A fitted model's guesses.

With ML-r2SCAN meta-GGA, we obtain for hexagonal TaIrSr2O6 [P6_3/mmc, hexagonal] a mean lattice thermal conductivity with one isotope of each element at 300 K by the Boltzmann equation in r2SCAN of 3.8 W/(m K). With ML-r2SCAN with HSE06 band edges, we obtain for AlGaN2(000-1) covered by TaCo2Ga (remark: this method failed a lab check) an electron barrier of 1.77 eV. Calculations on glassy molybdenum-cobalt-zirconium (50 at.% Mo, 27 at.% Co and 23 at.% Zr) with ML-r2SCAN meta-GGA (remark: a learned potential made the glass) yield a density of 8.78 g/cm³. Calculations on monoclinic Al3HoSi3C6 [Pc, monoclinic] with ML-r2SCAN meta-GGA yield an electron effective mass of 0.58 m_e. Calculations on rhombohedral BiTlSe2 [R-3m, rhombohedral] with ML-r2SCAN meta-GGA yield a mean lattice thermal conductivity with one isotope of each element at 300 K by the Boltzmann equation in r2SCAN of 0.97 W/(m K). Calculations on monoclinic C6H12Bi2S4 [C2/m, monoclinic] with ML-r2SCAN+rVV10 yield a hole mass of 1.37 m_e. Calculations on 1L-Sb2Te3 supported on Ru(0001) with ML-r2SCAN+rVV10 with HSE06 band edges (remark: this method failed a lab check) yield an electron barrier of -0.26 eV. Calculations on monoclinic Bi2Cu2Ti5Ba6O21 [C2/m, monoclinic] with ML-r2SCAN meta-GGA yield a formation energy of -2.78 eV/atom. Calculations on the InxGa1−xP (x = 0.0625)/Si interface (substrate: GaAs0.8125P0.1875(001)) with ML-HSE06 with spin–orbit coupling (remark: this method failed a lab check) yield a hole barrier from the first layer into the second of -0.16 eV. Calculations on amorphous Te27Si28Se45 with ML-r2SCAN+rVV10 (remark: a learned potential made the glass) yield a density of 3.81 g/cm³. Calculations on an Ag(001) coating on Sr-terminated SrSnO3(010) (orthorhombic perovskite structure) with ML-r2SCAN+rVV10 with HSE06 band edges yield an electron barrier of 0.87 eV. With ML-r2SCAN meta-GGA, we obtain for Al23Zr9.3Hf4.8O62.8 glass (remark: a learned potential made the glass) a static dielectric constant of 13.7.